formula  space group  functional  lattice contribution to the thermal conductivity at 300 K (directional average, single isotope per element, r2SCAN + BTE) [W/mK]
Ca$_4$TeF$_6$  P4$_2$/nmc  ML-r²SCAN  2.79